Estimates, from a fitted model

For each compound: ML-estimated dielectric constant; ML-estimated thermal conductivity κ [W/(m K)]
MoErClO$_{4}$ (space group P-1): 10 2.94
Ba3Nb3O12Y: 43 1.03
Ba3YTa3O12: 30 1.29
NiGaSiO$_{5}$H (space group P2$_{1}$/c): 8.0 3.93
YbTiNbO6 (space group Pbcn): 27 3.07
BaTiGe$_{3}$O$_{9}$ (space group P-6c2): 12 2.16
CuTi1.8Mo0.2O10P2: 12 2.62
H2CaTiO4: 19 2.64